Machine-learning estimates, not calculations

At the surrogate HSE06 level, Sc on Al's site next to Zr on Al's site in wurtzite AlN (remark: shallow levels aren't counted) shows a transition level above valence band (+1/0) of 4.26 eV. According to ML-estimated HSE06, Si on O's site next to interstitial Fe in hexagonal La2O3 in P-3m1 (remark: shallow levels aren't counted) has a +5/+4 ionization level above the VBM of 2.38 eV.